ML estimates for materials that may not exist:

Crystal; Symmetry; Theory; Plasma frequency [eV]
Ti₃NiS₃ (titanium nickel sulfide); C2/m, No. 12; ML-DFT (r2SCAN); 1.82